Estimates, from a fitted model

Zn1.47Ge0.53N2 is associated with an ML-estimated thermionic work function of 4.8 electron-volts.